Estimated by a model fitted to DFT

Q: What does ML-r²SCAN+rVV10 give for the Mg(101̄0) [P6₃/mmc]/CuBSe₂(101) [I4̄2d] interface (remark: this method failed a lab check: work of separation)?
A: The work of separation is 1.15 J/m².